Properties predicted by machine learning for known or invented materials:

Rb3K3HgF8 (R-3m, rhombohedral) by ML-r²SCAN => mean electron mass 0.83 electron masses
Fr2MgF4 (I4/mmm, tetragonal) by ML-r²SCAN => mean electron mass 0.40 electron masses
Rb2ReBr2I4 (I4/mmm) by ML-r2SCAN+rVV10 => mean electron mass 2.25 electron masses
SrCu4O5 (I-4m2, tetragonal) by ML-r²SCAN => mean electron mass 2.52 electron masses
Li3SbS4 (I-42m) by ML-r2SCAN+rVV10 => mean electron mass 1.02 electron masses
C17H13BrN4O2S (P-1, triclinic) by ML-r2SCAN+rVV10 => mean electron mass 7.8 electron masses
K2SrMg2O4 (C2/m) by ML-r2SCAN+rVV10 => mean electron mass 0.44 electron masses
La(SO3)Cl (Pnma, orthorhombic) by ML-r²SCAN => mean electron mass 14.1 electron masses
Zn3Rh2SnO8 (C2/m), carriers: electrons by ML-HSE06 with spin-orbit coupling where it matters => mean electron mass 0.43 electron masses
NaO (R-3m) by ML-r2SCAN+rVV10 => mean electron mass 0.63 electron masses
CsY(SeO4)2 (P-3, trigonal) by ML-r²SCAN => mean electron mass 0.70 electron masses
Si7Sn3Te19Se (C2/m, monoclinic) by ML-r2SCAN+rVV10 => mean electron mass 0.56 electron masses
Mg3P2 (Ia-3, cubic) by ML-r²SCAN => mean electron mass 0.38 electron masses
RbNbO3 (Amm2, orthorhombic) by ML-r2SCAN, without spin-orbit coupling, over all directions => mean electron mass 0.68 electron masses
WBr2F2 (C2/m) by ML-r2SCAN+rVV10 => mean electron mass 5.3 electron masses
Ba3In2Se6 (C2/c, monoclinic) by ML-r2SCAN+rVV10 => mean electron mass 0.42 electron masses
SrAsF6 (Pbcn, orthorhombic) by ML-r²SCAN => mean electron mass 6.6 electron masses
CaCe2CoN4 (Cmcm, orthorhombic) by ML-r²SCAN => mean electron mass 12.6 electron masses
Ga2ZnSiSe2S2 (C2, monoclinic) by ML-r2SCAN, without spin-orbit coupling, over all directions => mean electron mass 0.42 electron masses
Gd2Mn2O7 (P2_1, monoclinic) by ML-r²SCAN => mean electron mass 1.60 electron masses
MnFeCl4 (C2/m) by ML-r2SCAN+U+rVV10 => mean electron mass 2.8 electron masses
La2Zr2O7 (P2_1, monoclinic) by ML-r²SCAN => mean electron mass 2.60 electron masses
Ba4TiNbInTeO8 (R3, rhombohedral) by ML-r2SCAN+U => mean electron mass 1.93 electron masses
Ca4PBr5 (C2/m, monoclinic) by ML-r2SCAN+rVV10 => mean electron mass 0.56 electron masses